These calculated values have been blurred a little, so none is exact.

The approximate r2SCAN+rVV10 with HSE06 band edges number for the electron barrier from Xe into Ag2BaGeS4 of a tetragonal Ag2BaGeS4(001)/cubic Xe(100) stack is -2.79 eV.
The approximate r2SCAN+rVV10 with HSE06 band edges electron barrier from Ba3TiS5 into CdZnTe2 for a tetragonal CdZnTe2(001) [zincblende (100)]/tetragonal Ba3TiS5(001) stack is -0.89 eV.
For P4/mbm RbAlF4(100) on P63mc GaN(10-10), the electron barrier from GaN into RbAlF4 at the approximate r2SCAN+rVV10 with HSE06 band edges level of theory is about 3.24 eV.
Within the approximate r2SCAN+rVV10 with HSE06 band edges approximation, the electron barrier from K2MgH4 into InSe for an InSe(0001) (P63/mmc)/tetragonal K2MgH4(001) stack takes the value -4.3 eV.
Within approximate r2SCAN+rVV10 with HSE06 band edges, the electron barrier from Sr3GaN3 into Ge2Sb2Te5 for a trigonal Ge2Sb2Te5(0001)/hexagonal Sr3GaN3(0001) stack comes to about -0.4 eV.
This section concerns I-42d CuInS2(101) on P-3m1 ZrSe2(0001), whose electron barrier from ZrSe2 into CuInS2 in approximate r2SCAN+rVV10 with HSE06 band edges is about -0.30 eV.
In this work, the electron barrier from BaMg2Bi2 into La2O3 for a cubic La2O3(110)/trigonal BaMg2Bi2(10-11) stack at the approximate r2SCAN+rVV10 with HSE06 band edges level is about 0.82 eV.
The approximate r2SCAN+rVV10 with HSE06 band edges result for the electron barrier from La2O3 into Si of a cubic Si(110)/cubic La2O3(110) stack is -0.81 eV.
